Estimates for ideal, clean interfaces

{"compound": "Nb₅Ge₃(110) grown on AlInAs₂(112) [zincblende (110)]", "method": "surrogate r²SCAN+rVV10", "remark": "this method failed a lab check: work of separation", "work of interfacial separation [J/m2]": 2.2}
{"compound": "SrGa₄(103) grown on Y₅Ge₃(10-10)", "method": "surrogate r²SCAN+rVV10", "work of interfacial separation [J/m2]": 1.9}
{"compound": "Fm-3m Ag(110) on F-43m LiZnP(110)", "method": "surrogate r²SCAN+rVV10", "remark": "this method failed a lab check: work of separation", "work of interfacial separation [J/m2]": 1.4}
{"compound": "Mg(0001) on a WSi₂(110) substrate", "method": "surrogate r²SCAN+rVV10", "remark": "this method has passed no lab check, and failed one on pairs that react", "work of separation (WoS) [J/m2]": 2.1}
{"compound": "hexagonal Co(10-11) grown on In₂Ge₂O₇(010)", "method": "surrogate r²SCAN+rVV10", "remark": "this method failed a lab check: work of separation", "work of interfacial separation [J/m2]": 1.8}
{"compound": "Sr(001) on a polar orthorhombic hafnia-type HfO₂(210) substrate", "method": "surrogate r²SCAN+rVV10", "remark": "this method failed a lab check: a work of adhesion's change between two substrates", "work of separation (WoS) [J/m2]": 1.4}
{"compound": "I41md TaAs(001) on P2/c ScNbO4(110)", "method": "surrogate r²SCAN+rVV10", "remark": "this method failed a lab check: work of separation", "work of interfacial separation [J/m2]": 1.2}
{"compound": "Pd₂Ge(10-10) grown on Ca₃BiN(110)", "method": "surrogate r²SCAN+rVV10", "remark": "this method failed a lab check: work of separation", "work of interfacial separation [J/m2]": 1.6}
{"compound": "Mn₂Au(001) grown on YbPd(111)", "method": "surrogate r²SCAN+rVV10", "work of interfacial separation [J/m2]": 2.7}
{"compound": "Li(110) grown on YGe(111)", "method": "surrogate r²SCAN+rVV10", "work of interfacial separation [J/m2]": 1.4}
{"compound": "Pm-3m HoHg(100) on Pbcn W2C(101)", "method": "surrogate r²SCAN+rVV10", "work of interfacial separation [J/m2]": 4}
{"compound": "P213 PdGa(100) on P42/mnm MoO2(100)", "method": "surrogate r²SCAN+rVV10", "work of interfacial separation [J/m2]": 1}